ML estimates for real and hypothetical materials (not first-principles results)

crystal	space group	functional	remark	highest optical phonon frequency at Γ [1/cm]
KLiCa4Y2Se8	No. 10	ML-r2SCAN	without LO-TO splitting	262
Al6Zn3C2O16	No. 9	ML-r2SCAN	without LO-TO splitting	1404
K2CeMn5CoO12	No. 5	ML-r²SCAN+U	without LO-TO splitting	643
NaGaSiO4	Pna21	ML-r2SCAN	without LO-TO splitting	1067
Ag5Te4C5N15O6	No. 7	ML-r²SCANh	without LO-TO splitting	2134
barium palladium niobium oxide Ba3PdNb2O9	No. 164	ML-r2SCAN	without LO-TO splitting	806
Y2ZrRh2 intermetallic	No. 71	ML-r2SCAN	without LO-TO splitting	198
GeB12C2	No. 15	ML-r2SCAN	without LO-TO splitting	1250
CaGeTe2	Pm	ML-r2SCAN	without LO-TO splitting	195
Hf28Mo3C23	P-3	ML-r2SCAN	without LO-TO splitting	691
LiAlP2S6	No. 2	ML-r²SCANh	without LO-TO splitting	618
Mg3Cu3(PO4)4	No. 14	ML-r2SCAN	without LO-TO splitting	1167
Na2Cr3Hf4Si3O24	No. 1	ML-r2SCAN	without LO-TO splitting	1116
alarsite (AlAsO4)	-	ML-r²SCANh	without LO-TO splitting	1033
Ca2Mg2TeSe3	No. 160	ML-HSEsol	without LO-TO splitting	296
hafnium molybdenum oxide HfMoO4	No. 12	ML-r²SCAN+U	without LO-TO splitting	786
potassium gold plutonium sulfide KAuPuS3	No. 63	ML-r²SCANh	without LO-TO splitting	318
Na4Ag2AsP	No. 38	ML-r2SCAN	without LO-TO splitting	288
praseodymium neodymium aluminum oxide Pr2NdAlO6	No. 9	ML-r2SCAN	without LO-TO splitting	713
BiAs7Br3Cl21	No. 7	ML-r²SCAN+rVV10	without LO-TO splitting	376
Tl2VGaH2O7	No. 119	ML-r2SCAN	without LO-TO splitting	3320
LaY3V2B2O12	No. 14	ML-r²SCAN+U	without LO-TO splitting	1112
nickel cobalt vanadium oxide NiCoV4O12	No. 1	ML-r²SCAN+U	without LO-TO splitting	985
sodalite-type Sr4Al6O12S	-	ML-r2SCAN	without LO-TO splitting	929
strontium bismuth selenide SrBiSe3	No. 19	ML-r²SCAN+rVV10	without LO-TO splitting	210
SrMgSiO4	No. 62	ML-r2SCAN	without LO-TO splitting	993
VGa15Bi8P8	C2	ML-r²SCAN+rVV10	without LO-TO splitting	366
ZnAlMoO4	P-4m2	ML-r2SCAN	without LO-TO splitting	714
praseodymium nickel antimonide PrNi2Sb2	No. 129	ML-r2SCAN	without LO-TO splitting	226
In(SeO3)F	P21/m	ML-HSE06	without LO-TO splitting	892
KSbBrF3	No. 223	ML-r2SCAN	without LO-TO splitting	495
L12 NdPt3	-	ML-r2SCAN	without LO-TO splitting	157